These calculated values have been blurred a little, so none is exact.

If approximate r2SCAN+rVV10 with HSE06 band edges is used for a P4_2/n Zr3Ge(100)/Pnnm FeP2(101) stack (remark: this method failed a lab check: a barrier's change between two metals on one substrate), the resulting p-type Schottky barrier is 1.00 eV.
Method: approximate r2SCAN with hybrid band edges; property: hole injection barrier; structure: amorphous Mg0.6Al0.4O0.87N0.22 on 4H-SiC (remark: a learned potential made the glass); value: about 1.6 eV.
Based on approximate r2SCAN with HSE06 band edges, the p-type Schottky barrier for a film of ErAu on SiGe(110) (remark: this method failed its lab check; 4f levels left out) is estimated at 0.18 eV.
The p-type Schottky barrier for a P6_3/mmc V2AlC(0001)/F-43m BAs(110) stack (remark: this method failed a lab check: a barrier's change between two metals on one substrate), according to approximate r2SCAN+rVV10 with HSE06 band edges, is 1.05 eV.
Approximate r2SCAN with HSE06 band edges predicts the p-type Schottky barrier for a film of VH2 on GaAs(100) (remark: this method failed its lab check) to be 0.30 eV.
The approximate r2SCAN+rVV10 with HSE06 band edges data give the p-type Schottky barrier for a P6_222 NbSi2(10-10)/P-43m Cu3VSe4(110) stack (remark: this method failed a lab check: a barrier's change between two metals on one substrate) as 0.35 eV.
[approximate r2SCAN+rVV10 with HSE06 band edges] The p-type Schottky barrier for a Fd-3m LaRh2(111)/P6_3/mmc GaSe(0001) stack (remark: this method failed a lab check: a barrier's change between two metals on one substrate) is about 1.56 eV.
Approximate r2SCAN with HSE06 band edges predicts the p-type Schottky barrier for a film of YSi on ZnSe(001) (remark: this method failed a lab check: a barrier's change between two contacts on one III–V crystal; this method failed a lab check: a barrier's change between two nitrides or other such compounds on Si or Ge) to be 1.18 eV.
The approximate r2SCAN+rVV10 with HSE06 band edges p-type Schottky barrier for a Cmcm NiB(010)/P-6m2 InSe(0001) stack (remark: this method failed a lab check: a barrier's change between two metals on one substrate) is 1.10 eV.
Based on approximate r2SCAN with HSE06 band edges, the p-type Schottky barrier for a film of W on β-Ga2O3(001) (remark: this method failed its lab check) is estimated at about 3.99 eV.
Within the approximate r2SCAN+rVV10 with HSE06 band edges approximation, the p-type Schottky barrier for monolayer arsenene on Bi(01-12) (remark: this method failed a lab check: a barrier's change between two contacts, against spectra) takes the value 1.64 eV.
Q: What is the approximate r2SCAN with HSE06 band edges p-type Schottky barrier for the OsPt–amorphous HfO2 interface (remark: a learned potential made the glass; doubtful)? A: about 3.50 eV.
Using approximate r2SCAN with HSE06 band edges, we find that the p-type Schottky barrier for a film of La2Ni3 on c-BN(001) (remark: this method failed its lab check) is 1.64 eV.
Here the p-type Schottky barrier for a film of CuAl2 on Si(100) (remark: this method failed its lab check) is given by approximate r2SCAN with HSE06 band edges as about 0.4 eV.
The p-type Schottky barrier obtained with approximate r2SCAN+rVV10 with HSE06 band edges for SnS2 monolayer supported on Ru(10-11) (remark: the sheet didn't stay whole; this method failed a lab check: a barrier's change between two contacts, against spectra) is 2.26 eV.
What does approximate r2SCAN with HSE06 band edges give for the p-type Schottky barrier of a film of Hf5Si3 on Si(100), with interfacial Ga (remark: this method failed its lab check)? about 1.3 eV.
Q: What is the approximate r2SCAN with HSE06 band edges p-type Schottky barrier for a film of PdCoO2 on AlP(001) (remark: this method failed a lab check: a barrier's change between two contacts on one III–V crystal; this method failed a lab check: a barrier's change between two nitrides or other such compounds on Si or Ge)? A: about 0.7 eV.
For a system consisting of a film of ZrCo2 on Si(110) (remark: this method failed its lab check), the approximate r2SCAN with HSE06 band edges p-type Schottky barrier is about 1.16 eV.
